Estimated by a model fitted to DFT

## Fm-3m Pd(100) on Im-3m Na(100)
ML-r2SCAN+rVV10 results
work per unit area to separate the interface into two free surfaces: 1.91 J m⁻²

## AgYTe₂ (001) on a trigonal SiO₂ (101̄1) substrate
ML-r2SCAN+rVV10 results
work per unit area to separate the interface into two free surfaces: 1.5 J m⁻²

## P63mc MoN(10-10) on P-43m Cu3TaSe4(100)
ML-r2SCAN+rVV10 results
remark: this method failed a lab check: work of separation
work per unit area to separate the interface into two free surfaces: 1.03 J m⁻²

## TaO₂ (100) on a BiO₂ (100) substrate
ML-r2SCAN+rVV10 results
remark: this method failed a lab check: work of separation
work per unit area to separate the interface into two free surfaces: 2.54 J m⁻²

## Cmcm HfTe5(021) on Cmcm Y3Ge4(001)
ML-r2SCAN+rVV10 results
work per unit area to separate the interface into two free surfaces: 1.3 J m⁻²

## SrPd₂ (111) on an Ag₂SiS₃ (001) substrate
ML-r2SCAN+rVV10 results
remark: this method failed a lab check: work of separation
work per unit area to separate the interface into two free surfaces: 1.69 J m⁻²

## hexagonal C (0001) on a GdTaO₄ (010) substrate
ML-r2SCAN+rVV10 results
remark: this method failed a lab check: work of separation
work per unit area to separate the interface into two free surfaces: 0.25 J m⁻²

## I4/mmm TiGa3(112) on Cm AlGa3N4(010) [wurtzite (11-20)]
ML-r2SCAN+rVV10 results
remark: this method failed a lab check: work of separation
work per unit area to separate the interface into two free surfaces: 2.32 J m⁻²